Estimates for ideal, clean interfaces

- film of Sc(0001) on ruthenium diboride-type OsB2(110): estimated r2SCAN+rVV10 (remark: this method has passed no lab check, and failed one on pairs that react) reversible work per unit area to separate the interface into two free surfaces 4.73 J/m²
- Fm-3m Co2MnSi(111) on P63mc PbI2(0001) [4H polytype]: estimated r2SCAN+rVV10 (remark: this method failed a lab check: work of separation) work per unit area to separate the interface into two free surfaces 1.03 J/m²